ML-r²SCAN+rVV10 predicts that Ca(001) on TaN(110) (rock salt structure) (remark: this method failed a lab check) has a W_sep of 2.5 J m⁻².
ML-r²SCAN+rVV10 gives Cu(111) on In2O3(11−20) (corundum structure) (remark: this method failed a lab check) a W_sep of 1.5 J m⁻².